Machine-learning estimates, not calculations

1. CdTe, vanadium in an interstitial position paired with O in an interstitial position: ML-estimated HSE E_bind for neutral pair from neutral constituents (isolated defects minus complex) 0.32 eV
2. trigonal La2O3 [P-3m1], diffusion of O-site Cl via O vacancies, hexagonal, 3+ charge state: ML-predicted r²SCAN migration barrier 1.36 eV